Machine-learning estimates, not calculations

ML-estimated r2SCAN+rVV10 run on P63/mmc Be(0001)/Fd-3m Si(111) (remark: this method failed a lab check: work of separation) finished: work of separation W_sep = 2.44 J/m^2
ML-estimated r2SCAN+rVV10 run on Fd-3m ScNi2(111)/F-43m AlSb(111)A (remark: this method failed a lab check: work of separation) finished: work of separation W_sep = 2.67 J/m^2
ML-estimated r2SCAN+rVV10 run on Pm-3m LaMg(100)/P-6m2 NbN(10-12) finished: work of separation W_sep = 3.22 J/m^2
ML-estimated r2SCAN+rVV10 run on Pm-3n W(100)/Fm-3m CaS(100) (remark: this method failed a lab check: work of separation) finished: work of separation W_sep = 1.36 J/m^2
ML-estimated r2SCAN+rVV10 run on Cmcm YGe(010)/I4/mcm Zr2Ni(101) finished: work of separation W_sep = 2.6 J/m^2
ML-estimated r2SCAN+rVV10 run on Fd-3m YPt2(110)/P42/mnm IrO2(100) finished: work of separation W_sep = 3.89 J/m^2
ML-estimated r2SCAN+rVV10 run on Fm-3m Au(110)/Im-3m V(110) finished: work of separation W_sep = 3.97 J/m^2
ML-estimated r2SCAN+rVV10 run on I-4 ZnGa2Te4(001)/Fd-3m CoCr2O4(100) finished: work of separation W_sep = 1.35 J/m^2